Estimates, from a fitted model

# ML-estimated volume per atom [Å³]; ML-estimated room-temperature thermal conductivity [W/(m K)]; ML-estimated energy of formation [eV/atom]; ML-estimated temperature of fusion [kelvin]; ML-estimated modulus of rigidity [GPa]
Sb2AuO5, 13.34, 4.47, -1.20, 1297, 55
AlCuPC8O8, 15.89, 4.04, -0.92, 866, 13.0
BaBrC6H4LiO2, 13.23, 1.60, -0.72, 730, 10.3
K4Fe2Hg2Te7, 33.8, 0.66, -0.62, 852, 8.5
Sr2GdMoO6, 14.11, 1.83, -3.00, 2151, 58
Ba4Nd4Mg3SnO15, 14.95, 1.63, -3.21, 1971, 64
Ba3AgRu2O9, 14.51, 1.33, -1.96, 1506, 38.2
CaLi2C2O6, 10.54, 2.38, -2.27, 1071, 33.0
La3Ga4Br, 24.6, 5.8, -1.01, 1561, 36.6
Ca2MgLi2H8, 10.43, 4.04, -0.47, 965, 37.6
Ho2Be2GeO7, 10.87, 4.43, -3.23, 1972, 86
Cd7SnAs4Cl6, 25.6, 0.88, -0.74, 887, 15.0
Cs2.1Rb0.9SbO3, 26.2, 0.63, -1.69, 938, 9.7
Ir2PbSeO8, 13.00, 3.20, -0.92, 1130, 43.9
Ni2H12C8N4O5, 9.79, 2.58, -0.37, 582, 12.6
Ba6Li2V2Bi2O17 (P63/mmc), 15.09, 1.20, -2.55, 1518, 36.8